Surrogate-model predictions for known or invented materials.

Calculations on V3Pd6Pt2Se16O12 (R-3m) with ML-DFT (r2SCAN) (remark: probably metallic, and in good metals electrons carry most of the heat) yield a κ_min of 0.56 W/m·K.

With ML-r²SCAN+rVV10, we obtain for C15H15N3O5Zn (P-1) a κ_min of 1.0 W/m·K.

Calculations on baghdadite (Ca3ZrSi2O9) with ML-DFT (r2SCAN) yield a κ_min of 1.6 W/m·K.

Calculations on LaBa2Ag2In2 (R-3m) with ML-DFT (r2SCAN) (remark: probably metallic, and in good metals electrons carry most of the heat) yield a κ_min of 0.27 W/m·K.

Calculations on Mg2Pd2H (Cmce) with ML-DFT (r2SCAN) (remark: probably metallic, and in good metals electrons carry most of the heat) yield a κ_min of 0.9 W/m·K.

With ML-DFT (r2SCAN), we obtain for Sc5Al2Ga2Cu (I-4m2) (remark: probably metallic, and in good metals electrons carry most of the heat) a κ_min of 0.9 W/m·K.

Calculations on YPd3Al9 (R32) with ML-DFT (r2SCAN) (remark: probably metallic, and in good metals electrons carry most of the heat) yield a κ_min of 1.2 W/m·K.

With ML-DFT (r2SCAN), we obtain for YAu4ZnGa2 (R-3m) (remark: probably metallic, and in good metals electrons carry most of the heat) a κ_min of 0.48 W/m·K.

Calculations on Lu2Bi4S9 (P-3c1) with ML-r²SCAN+rVV10 yield a κ_min of 0.48 W/m·K.

Calculations on La4In5Ga4Au7 (P1) with ML-DFT (r2SCAN) (remark: probably metallic, and in good metals electrons carry most of the heat) yield a κ_min of 0.46 W/m·K.

Calculations on MgAu5Ag4 (P4/mmm) with ML-DFT (r2SCAN) (remark: probably metallic, and in good metals electrons carry most of the heat) yield a κ_min of 0.50 W/m·K.

Calculations on Zr4In2CO (P-3m1) with ML-DFT (r2SCAN) (remark: probably metallic, and in good metals electrons carry most of the heat) yield a κ_min of 1.0 W/m·K.